orthorhombic ordered Ga$_{0.2}$Al$_{0.8}$Sb [Imm2, No. 44], Ga vacancy (V$_{Ga}$), in the growth that favours it most by ML-r2SCAN+rVV10 with HSE06 band edges (remark: further charges may be stable) → E$_{form}$ (E$_F$ at midgap) 1.98 eV
MgSiN2 [Pna21], interstitial H, in the growth that favours it most by ML-r2SCAN with HSE06 band edges (remark: further charges may be stable) → E$_{form}$ (E$_F$ at midgap) 2.16 eV
MgBeS2 [Pna21], N on S's site, in the growth that favours it most by ML-r2SCAN+rVV10 with HSE06 band edges (remark: further charges may be stable) → E$_{form}$ (E$_F$ at midgap) 1.31 eV
orthorhombic InSiAs [Imm2, No. 44], Cl interstitial (Cl$_{i}$) by an ML model of the study of a defect (r2SCAN+rVV10, against HSE06's band edges) (remark: further charges may be stable) → defect formation energy at mid-gap under the most favorable growth conditions 2.38 eV
Mg2HgCdSe4 [I-42m], Al on Mg's site, in the growth that favours it most by ML-r2SCAN+rVV10 with HSE06 band edges (remark: further charges may be stable) → E$_{form}$ (E$_F$ at midgap) -0.26 eV
rhombohedral BiSbTe$_3$ [R3m, No. 160], O incorporated on the Sb sublattice (O$_{Sb}$), in the growth that favours it most by ML-r2SCAN+rVV10 with HSE06 band edges (remark: further charges may be stable) → E$_{form}$ (E$_F$ at midgap) 1.13 eV
monoclinic CuCdAlTe$_3$ [Cm, No. 8], P interstitial (P$_{i}$), in the growth that favours it most by ML-r2SCAN+rVV10 with HSE06 band edges (remark: further charges may be stable) → E$_{form}$ (E$_F$ at midgap) 2.10 eV
rhombohedral Li$_4$HgAs$_2$ [R$\bar{3}$m, No. 166], As self-interstitial (As$_{i}$), in the growth that favours it most by ML-r2SCAN with HSE06 band edges (remark: further charges may be stable) → E$_{form}$ (E$_F$ at midgap) 1.95 eV
Ag3PS4 [Pmn21], Ni on Ag's site, in the growth that favours it most by ML-r2SCAN with HSE06 band edges (remark: further charges may be stable) → E$_{form}$ (E$_F$ at midgap) 0.80 eV
orthorhombic Ba$_2$CdIn$_5$As$_6$P [Pma2, No. 28], O incorporated on the As sublattice (O$_{As}$), in the growth that favours it most by ML-r2SCAN+rVV10 with HSE06 band edges (remark: further charges may be stable) → E$_{form}$ (E$_F$ at midgap) 1.52 eV
monoclinic Cu$_2$CdGeTe$_2$S$_2$ [C2, No. 5], As incorporated on the Te sublattice (As$_{Te}$), in the growth that favours it most by ML-r2SCAN with HSE06 band edges (remark: further charges may be stable) → E$_{form}$ (E$_F$ at midgap) 0.65 eV
Ag2CdGeTe3Se [Cm], interstitial H by an ML model of the study of a defect (r2SCAN+rVV10, against HSE06's band edges) (remark: further charges may be stable) → defect formation energy at mid-gap under the most favorable growth conditions 1.47 eV
orthorhombic AgNiSbS$_3$ [P2$_1$2$_1$2$_1$, No. 19], F interstitial (F$_{i}$), in the growth that favours it most by ML-r2SCAN with HSE06 band edges (remark: further charges may be stable) → E$_{form}$ (E$_F$ at midgap) 1.04 eV
orthorhombic Ag$_3$NbTe$_2$Po$_2$ [Cmm2, No. 35], Y incorporated on the Po sublattice (Y$_{Po}$), in the growth that favours it most by ML-r2SCAN+rVV10 with HSE06 band edges (remark: further charges may be stable) → E$_{form}$ (E$_F$ at midgap) 3.22 eV
rhombohedral ordered Ga$_{0.5}$Al$_{0.5}$Sb$_{0.5}$As$_{0.5}$ [R3m, No. 160], H interstitial (H$_{i}$) by an ML model of the study of a defect (r2SCAN, against HSE06's band edges) (remark: further charges may be stable) → defect formation energy at mid-gap under the most favorable growth conditions 1.69 eV
cubic In$_2$O$_3$ [Ia$\bar{3}$, No. 206], Br incorporated on the O sublattice (Br$_{O}$), in the growth that favours it most by ML-r2SCAN with HSE06 band edges (remark: further charges may be stable) → E$_{form}$ (E$_F$ at midgap) 0.83 eV
rhombohedral LiYTe$_2$ [R$\bar{3}$m, No. 166], Y self-interstitial (Y$_{i}$), in the growth that favours it most by ML-r2SCAN+rVV10 with HSE06 band edges (remark: further charges may be stable) → E$_{form}$ (E$_F$ at midgap) 0.38 eV
monoclinic Tl$_2$PdF$_8$ [C2/m, No. 12], F-on-Tl antisite (F$_{Tl}$), in the growth that favours it most by ML-r2SCAN with HSE06 band edges (remark: further charges may be stable) → E$_{form}$ (E$_F$ at midgap) 2.40 eV
hexagonal Ag$_2$TeBrNO$_6$ [P6$_3$mc, No. 186], O-on-Ag antisite (O$_{Ag}$), in the growth that favours it most by ML-r2SCAN with HSE06 band edges (remark: further charges may be stable) → E$_{form}$ (E$_F$ at midgap) 1.37 eV
monoclinic GdInCl$_6$ [C2, No. 5], As incorporated on the Cl sublattice (As$_{Cl}$), in the growth that favours it most by ML-r2SCAN+rVV10 with HSE06 band edges (remark: further charges may be stable) → E$_{form}$ (E$_F$ at midgap) 2.14 eV
rhombohedral Sr$_3$(AsO$_4$)$_2$ [R$\bar{3}$m, No. 166], Fe incorporated on the As sublattice (Fe$_{As}$), in the growth that favours it most by ML-r2SCAN with HSE06 band edges (remark: further charges may be stable) → E$_{form}$ (E$_F$ at midgap) 0.59 eV
tetragonal Cu$_2$ZnHfS$_4$ [I$\bar{4}$2m, No. 121], Li incorporated on the Zn sublattice (Li$_{Zn}$) by an ML model of the study of a defect (r2SCAN, against HSE06's band edges, with one trapped carrier's self-interaction removed) (remark: further charges may be stable) → defect formation energy at mid-gap under the most favorable growth conditions -0.22 eV
cubic BaF$_2$ [Fm$\bar{3}$m, No. 225], Se incorporated on the F sublattice (Se$_{F}$), in the growth that favours it most by ML-r2SCAN with HSE06 band edges (remark: further charges may be stable) → E$_{form}$ (E$_F$ at midgap) 3.25 eV
tetragonal AgBS$_2$ [I$\bar{4}$2d, No. 122], F incorporated on the S sublattice (F$_{S}$) by an ML model of the study of a defect (r2SCAN, against HSE06's band edges) (remark: further charges may be stable) → defect formation energy at mid-gap under the most favorable growth conditions 1.80 eV